compound  space group  system  theory  remark  result
Sn(100) [I4_1/amd]/InGaAs2(001) [P-4m2] [zincblende (100)] stack  -  -  ML-r2SCAN+rVV10  this method failed a lab check  work of separation 0.88 J/m^2
CaSO4  Cmcm  interstitial H, in the growth that favours it most  ML-r2SCAN with HSE06 band edges  further charges may be stable  formation energy with the Fermi level at midgap 2.15 eV
orthorhombic Nb2SrO6  #55  300 K  ML-DFT (r2SCAN)  -  lattice contribution to thermal conductivity in the isotopically pure limit 4.3 W/(m·K)
triclinic NbIn2O3(001) surface  #2  -  an ML model of the study of adsorption in HSE06+D4 (starting from r2SCAN's structures)  -  adsorption energy of hydrogen from HSE06 with the D4 dispersion correction 0.13 eV
Sc3Pt on amorphous HfO2  -  -  ML-DFT (r2SCAN)  a learned potential made the glass  work of separation W_sep without relaxation 3.81 J/m^2
monoclinic Pb2TeO5  #12  Vac_O[0] center, O-rich  ML-r2SCAN+rVV10  -  E_f 1.86 eV
rhombohedral ReNiF6  #148  -  ML-r2SCAN+U  -  predicted bandgap 2.56 eV
cubic Al2IrTi3N(211) surface  #227  -  ML-DFT (r2SCAN)  -  workfunction 3.85 eV
monolayer TiS3 on Mo(110)  -  -  ML-r2SCAN+rVV10  -  ideal work of separation (unrelaxed) 5.49 J/m^2
film of crystalline W3Zn on amorphous Al2O3, with 4.5 O/nm² at the interface  -  -  ML-DFT (r2SCAN)  a learned potential made the glass; this method failed a lab check  effective workfunction Φ_eff 4.52 eV
triclinic Mo2FeSe4  #2  Mo_Se center  ML-DD-RSH-CAM  further charges may be stable  (0/-1) level relative to the valence band maximum 0.59 eV
amorphous Ge17As11Se72  -  -  ML-DFT (r2SCAN)  a learned potential made the glass  static relative permittivity 8.4